# Properties predicted by machine learning for real and hypothetical materials (not simulated directly)

ML-r2SCAN+rVV10 gives the (02-21) face of Zr2NiCa3 in R-3m, #166 a surface energy γ of 0.78 J m-2. ML-r²SCAN predicts that Th6Ti4S5N10 in P-3m1, #164 has an electron effective mass m* of 0.96 m_0. ML-RPBE gives the (103) face of SrMg2Y2 in I4/mmm, #139 a RPBE adsorption energy of H of -0.75 eV. ML-r²SCAN predicts that amorphous Si85Mg15 oxynitride with 15% N (remark: a learned potential made the glass) has a static relative permittivity of 5.34. ML-r²SCAN gives Ca5Ta3CdO13 in C2, #5 an electron effective mass m* of 3.7 m_0. ML-r²SCAN gives IrSnP in P-62m, #189 a ρ(300 K) of 39.1 μΩ cm. ML-r²SCAN predicts that DyRuGeAl in P21/m, #11 (remark: 4f levels left out) has an estimated VBM–CBM gap of 0.00 eV. ML-DD-RSH-CAM gives In(Sn) in SnSiO4 in F-43m, #216 (remark: further charges may be stable) a (0/−) acceptor level above the valence band of 3.78 eV.